Estimates for ideal, clean interfaces

1. MgH2 (100) (P4_2/mnm) deposited on InBr (010) (Cmcm): ML-estimated r2SCAN+rVV10 interfacial work of separation 0.2 J m⁻²
2. RhTe (10-11) (P6_3/mmc) deposited on NiSb (0001) (P6_3/mmc): ML-estimated r2SCAN+rVV10 interfacial work of separation 2.7 J m⁻²
3. Ru(0001) on SnO(001) (litharge structure): ML-estimated r2SCAN+rVV10 (remark: this method failed a lab check: a work of adhesion's change between two substrates) interfacial work of separation 1.8 J m⁻²
4. LaN (100) (Fm-3m) deposited on BaSnF6 (10-10) (R-3): ML-estimated r2SCAN+rVV10 interfacial work of separation 0.7 J m⁻²
5. NbRu (110) (P4/mmm) deposited on Sc2C (01-11) (P-3m1): ML-estimated r2SCAN+rVV10 interfacial work of separation 3.4 J m⁻²
6. Cr2AlC (0001) (P6_3/mmc) deposited on Pt (110) (Fm-3m): ML-estimated r2SCAN+rVV10 interfacial work of separation 5.5 J m⁻²
7. P-4m2 InGaSb2(100) [zincblende (110)] on I-42d AgInS2(101): ML-estimated r2SCAN+rVV10 interfacial work of separation 0.7 J m⁻²
8. AuSn (10-10) (P6_3/mmc) deposited on V2AlC (10-10) (P6_3/mmc): ML-estimated r2SCAN+rVV10 interfacial work of separation 1.9 J m⁻²
9. BaAg5 (10-10) (P6/mmm) deposited on Mo2C (101) (Pbcn): ML-estimated r2SCAN+rVV10 interfacial work of separation 2.5 J m⁻²
10. IrSi (010) (Pnma) deposited on Dy (10-11) (P6_3/mmc): ML-estimated r2SCAN+rVV10 interfacial work of separation 3.9 J m⁻²
11. ThNi2 (10-11) (P6/mmm) deposited on Ag3Sn (001) (Pmmn): ML-estimated r2SCAN+rVV10 interfacial work of separation 2.1 J m⁻²
12. YFeO3 (100) (Pnma) deposited on CsAuCl3 (112) (I4/mmm): ML-estimated r2SCAN+rVV10 interfacial work of separation 0.7 J m⁻²